Machine-learning estimates for possibly hypothetical materials

We ran ML-r²SCAN with hybrid band edges on a-Hf₀.₉Al₀.₁O₁.₁₉N₀.₅₁/4H-SiC (remark: a learned potential made the glass; this method failed a lab check) and found that its conduction band offset Ec(Hf₀.₉Al₀.₁O₁.₁₉N₀.₅₁) − Ec(4H-SiC) is 0.23 eV. We ran ML-r2SCAN on SmRhSi3 (I4mm) (remark: 4f levels left out) and found that its predicted bandgap is 0.00 eV. We ran ML-r²SCAN+rVV10 on Zn2InS4 (R-3m) and found that its shear modulus of elasticity is 15.8 GPa. We ran ML-r2SCAN on VLaB₄ (P6/mmm, no. 191) and found that its plasma frequency is 3.93 eV. When amorphous B69Mg24Si7 oxynitride with 20% N is calculated with ML-r²SCAN+rVV10 (remark: a learned potential made the glass), the formation energy is -2.29 eV/atom. We ran ML-r2SCAN on BiZn₃Sm (P4/nmm, no. 129) and found that its intrinsic resistivity at 300 K is 35.6 μΩ cm. We ran ML-DD-RSH-CAM with spin-orbit coupling on CdHg₂K₂S₄ (Pbcn, no. 60) and found that its predicted bandgap is 3.62 eV. When a gallium-for-titanium substitution (Ga_Ti) in titania (Pbcn, no. 60) is calculated with ML-r²SCAN with HSE06 band edges (remark: further charges may be stable), the (+/0) level relative to the valence band maximum is 0.52 eV. We ran ML-r²SCAN+rVV10 on C24H31ZnO9Tl (R3m) and found that its conduction-band effective mass is 5.4 m₀. When amorphous Ta58Si42 oxynitride with 34% N is calculated with an ML model of a learned potential, the density ρ is 5.65 g/cm3. We ran ML-r2SCAN on the Y₂Mg₂O₅(010) surface (Pbam, no. 55) and found that its ionization energy is 5.56 eV. When amorphous SiO₂/HfO₂ with a mixed-oxide dipole layer (75% Pr, 25% Po) is calculated with ML-r2SCAN (remark: a learned potential made the glass; this method failed a lab check; the HfO2 is largely crystalline), the Vth change is -0.790 V. We ran ML-r²SCAN+rVV10 with HSE06 band edges on a film of BeO(10-10) on TiO₂(110) (P4₂/mnm) and found that its valence band offset Ev(BeO) − Ev(TiO₂) is -0.16 eV. When the Ta(100)/single-layer PdS₂ contact is calculated with ML-r²SCAN+rVV10 with HSE06 band edges (remark: this method failed a lab check), the Schottky barrier height for electrons is 1.40 eV. When BiAuYb (P6₃mc, no. 186) is calculated with ML-r²SCAN+rVV10, the predicted bandgap is 0.00 eV. We ran ML-r²SCAN with hybrid band edges on a-Sr₀.₉Hf₀.₁O₁.₁/single-layer WSe₂ (remark: a learned potential made the glass; this method failed a lab check) and found that its conduction band offset Ec(Sr₀.₉Hf₀.₁O₁.₁) − Ec(WSe₂) is 2.59 eV. When amorphous Te52Sc48 oxynitride with 13% N is calculated with an ML model of a learned potential, the density ρ is 4.43 g/cm3. When amorphous Sn50Zn35W15 oxide is calculated with ML-r²SCAN+rVV10 (remark: a learned potential made the glass), the density ρ is 6.45 g/cm3. We ran ML-HSE06 on a mercury interstitial (Hgᵢ) in ZnHg₂S₃ (P2₁2₁2₁, no. 19) (remark: further charges may be stable) and found that its (0/-) level relative to the valence band maximum is 1.67 eV. When amorphous tellurium magnesium yttrium oxynitride (Te₀.₇Mg₀.₁₇Y₀.₁₃O₁.₂₆₂N₀.₃₃₅) is calculated with ML-r2SCAN (remark: a learned potential made the glass), the formation energy is -1.63 eV/atom. When the Zn₂PtCo₅(112) surface (P-4m2, no. 115) is calculated with ML-r2SCAN, the electron work function is 4.81 eV. We ran an ML model of the study of a defect (r²SCAN, against HSE06's band edges) on a magnesium-for-indium substitution (Mg_In) in InNaS₂ (Pna2₁, no. 33) (remark: further charges may be stable) and found that its defect formation energy E_f (EF at midgap, most favorable chemical potentials) is 0.61 eV. We ran ML-r²SCAN+rVV10 with HSE06 band edges on a film of SrCl₂(110) on BaSnO₃(110) and found that its valence band offset Ev(SrCl₂) − Ev(BaSnO₃) is -0.37 eV. We ran ML-r²SCAN+rVV10 and HSE06 on FePuCaCs₂Cl₄O₆ (P-1, no. 2) and found that its ε_inf is 3.02. When a SbPt₃/a-Al₂O₃ gate stack is calculated with ML-r2SCAN (remark: a learned potential made the glass), the rigid work of separation is 0.46 J/m². We ran ML-r²SCAN+rVV10 on CdPb₂O₂Cl₂ (C2, no. 5) and found that its hole effective mass is 1.93 m₀. We ran ML-r²SCAN+rVV10 with HSE06 band edges on the Rh(111)/single-layer SnO contact (remark: this method failed a lab check) and found that its Schottky barrier height for electrons is 1.81 eV. When monolayer PdSe2 on Au(111) is calculated with ML-r²SCAN+rVV10 with HSE06 band edges (remark: this method failed a lab check), the Schottky barrier height for electrons is 0.87 eV. We ran ML-HSE06 + spin-orbit coupling on the In₀.₅Al₀.₃₁₂₅Ga₀.₁₈₇₅As/InP interface, pseudomorphic on MgS₀.₅Se₀.₅(001) (remark: this method failed a lab check) and found that its conduction band offset Ec(InP) − Ec(In₀.₅Al₀.₃₁₂₅Ga₀.₁₈₇₅As) is -0.05 eV. When the HgₓMg₁₋ₓSe (x = 0.125)/GaAs₁₋ₓSbₓ (x = 0.6875) interface, pseudomorphic on InP(001) is calculated with ML-HSE06 + spin-orbit coupling (remark: this method failed a lab check), the valence band offset Ev(Hg₀.₁₂₅Mg₀.₈₇₅Se) − Ev(GaAs₀.₃₁₂₅Sb₀.₆₈₇₅) is -1.98 eV. We ran ML-r²SCAN+rVV10 with HSE06 band edges on a film of GaAs(110) on hexagonal KO(10-12), lattice match 2 and found that its valence band offset Ev(GaAs) − Ev(KO) is 0.61 eV. We ran ML-PBEsol+U on V₂TaLa₃O₉ (P2₁/c, no. 14) and found that its ε_inf is 6.40.